Machine-learning estimates, not calculations

Formula  Functional  Remark  Result
Mg₂Sn (110) with a K₂PtCl₆ (110) overlayer  ML-predicted r²SCAN+rVV10  -  work of separation (WoS) 0.65 J m-2
Pnnm CuSe2(010) on Fd-3m LuIr2(110)  ML-predicted r²SCAN+rVV10  -  work of separation (WoS) 2.99 J m-2
hexagonal Co (0001) with a Zr₃AlN (001) overlayer  ML-predicted r²SCAN+rVV10  -  work of separation (WoS) 3.83 J m-2
hexagonal GaN (112̄0) with a NiPS₃ (001) overlayer  ML-predicted r²SCAN+rVV10  -  work of separation (WoS) 0.42 J m-2
Pd (111) with a V (100) overlayer  ML-predicted r²SCAN+rVV10  -  work of separation (WoS) 4.91 J m-2
TiSi (001) with a cubic TaN (100) overlayer  ML-predicted r²SCAN+rVV10  -  work of separation (WoS) 2.62 J m-2
TiRe (111) with a LuS (100) overlayer  ML-predicted r²SCAN+rVV10  -  work of separation (WoS) 2.9 J m-2
AlP (111)A with a Sc₅Si₃ (0001) overlayer  ML-predicted r²SCAN+rVV10  this method failed a lab check: work of separation  work of separation (WoS) 2.44 J m-2
Pmc21 ScAlN2(010) [wurtzite (10-10)] on R-3m RbSmSe2(10-11)  ML-predicted r²SCAN+rVV10  -  work of separation (WoS) 0.93 J m-2
BaI₂ (001) with a SrAl₄O₇ (100) overlayer  ML-predicted r²SCAN+rVV10  -  work of separation (WoS) 0.8 J m-2
CuAu(101) on AlPO4(10−12) (berlinite structure)  ML-predicted r²SCAN+rVV10  this method failed a lab check: a work of adhesion's change between two substrates  interfacial cleavage energy 0.58 J m-2
Be₂C (111) with a TmIn₃ (100) overlayer  ML-predicted r²SCAN+rVV10  this method failed a lab check: work of separation  work of separation (WoS) 1.08 J m-2
Bi (0001) on top of TaC (001)  ML-predicted r²SCAN+rVV10  this method has passed no lab check, and failed one on pairs that react  interfacial cleavage energy 0.77 J m-2
Ta (100) with a Sc₃InN (111) overlayer  ML-predicted r²SCAN+rVV10  -  work of separation (WoS) 3.09 J m-2
P-43m Cu3TaSe4(110) on Pnma SrHfO3(001)  ML-predicted r²SCAN+rVV10  -  work of separation (WoS) 0.91 J m-2
P (010) with a Pd₇Se₄ (110) overlayer  ML-predicted r²SCAN+rVV10  this method failed a lab check: work of separation  work of separation (WoS) 1.28 J m-2
ScSi (001) with a RuB₂ (001) overlayer  ML-predicted r²SCAN+rVV10  -  work of separation (WoS) 3.27 J m-2
NaCl (100) with an InN (101̄0) overlayer  ML-predicted r²SCAN+rVV10  -  work of separation (WoS) 0.48 J m-2
MgSe (100) with a Ru₄Si₃ (001) overlayer  ML-predicted r²SCAN+rVV10  this method failed a lab check: work of separation  work of separation (WoS) 1.12 J m-2
MgCN₂ (011̄2) with a tetragonal MoO₂ (001) overlayer  ML-predicted r²SCAN+rVV10  this method failed a lab check: work of separation  work of separation (WoS) 1.05 J m-2
Pm-3m HoTl(110) on P-3m1 Ni2In3(10-10)  ML-predicted r²SCAN+rVV10  -  work of separation (WoS) 2.27 J m-2
AgMg (110) on top of YVO₄ (110)  ML-predicted r²SCAN+rVV10  this method failed a lab check: a work of adhesion's change between two substrates  interfacial cleavage energy 0.84 J m-2
I-43d Y2C3(110) on P3221 SiO2(01-11)  ML-predicted r²SCAN+rVV10  this method failed a lab check: work of separation  work of separation (WoS) 2.65 J m-2
Pm-3m TiTc(100) on P42/mnm TiO2(100)  ML-predicted r²SCAN+rVV10  this method failed a lab check: work of separation  work of separation (WoS) 2.41 J m-2